Machine-learning estimates, not calculations

## α-Al2O3, S–vacancy complex (S_O–V_O)
ML-predicted HSE06 results
binding energy E_b (isolated defects minus complex) for S_O⁺² + V_O⁺² ⇌ (S_O–V_O)⁺⁴: -0.34 eV

## monoclinic ZrO2, Fe–Mg complex (Fe_Zr–Mg_Zr)
ML-estimated HSE06 results
remark: shallow levels aren't counted
E(−3/−4) - E_VBM: 3.76 eV